Values estimated by a neural network.

Task: estimate the ML-r²SCAN result for a-Nb23.9Ta3Ca1.5Zn1.5O70.1 (remark: a learned potential made the glass).
Answer: static dielectric constant 22.7

Q: What does ML-r2SCAN+rVV10 give for a neutral Va_Te center in Cd3In2Te6 [R3] (Te-rich)?
A: The defect formation energy is 1.85 eV.

Task: estimate the ML-r²SCAN result for a dilute Zn dopant in Cu.
Answer: solution enthalpy referenced to the pure solute element -0.26 eV

Q: What does ML-r2SCAN+rVV10 give for tetragonal CaO2(001) covered by cubic ScSe(100) (remark: this method failed a lab check)?
A: The work per unit area to separate the interface into two free surfaces is 5.48 J/m².

Task: estimate the ML-r²SCAN result for LuHf3Be4Sb4 [P-6m2].
Answer: intrinsic resistivity at 300 K 26.6 μΩ·cm

Q: What does ML-HSE06 on a learned potential's paths give for migration of the F vacancy in Cu2(NO4)F [C2/c] (ion charge: -1, path: the easiest)?
A: The migration barrier is 0.40 eV.

Task: estimate the ML-HSE result for a Va_Al center in SnBaAl2S4 [I-42m] (remark: further charges may be stable).
Answer: (1+/0) donor level above the valence band 0.31 eV

Task: estimate the ML-DD-RSH-CAM result for a H_O center in KGdHfO4 [Pnma] (remark: further charges may be stable).
Answer: (1+/0) donor level above the valence band 5.92 eV

Task: estimate the ML-r2SCAN+rVV10 result for amorphous S89Nb11 oxide (remark: a learned potential made the glass).
Answer: volumetric mass density 3.12 g/cc

Q: What does ML-r2SCAN+rVV10 give for the PrRu2Sn2 (112) surface [I4/mmm]?
A: The work function is 4.32 eV.

Task: estimate the ML-r2SCANh result for Ba8CuZn7Sb8F8 [I-4m2].
Answer: E_f -2.01 eV/atom

Q: What does ML-r2SCAN+rVV10 with HSE06 band edges give for In(101)/monolayer PtTe2 (remark: this method failed a lab check)?
A: The φ_Bn is 0.60 eV.

Q: What does ML-r2SCAN+U give for CdNiCoF6 [P42nm] (remark: without LO-TO splitting)?
A: The highest optical phonon frequency at Γ is 507 1/cm.

Q: What does ML-r²SCAN give for CrNi6Bi [P4/mmm]?
A: The shear modulus G is 70 GPa.

Q: What does ML-r2SCAN on a learned potential's paths give for migration of the Na vacancy in NaFeO2 [R-3m] (ion charge: 1, path: the easiest)?
A: The migration barrier is 0.60 eV.

Task: estimate the ML-r²SCAN result for the Tm2Zn3Ge5 (101) surface [Ibam].
Answer: work function 4.20 eV